Surrogate-model predictions

- SiC (F-43m), Nb migration by the vacancy mechanism, 3C, on C's site, paired with a vacancy of C, charge +2: ML-r2SCAN diffusion barrier 5.73 eV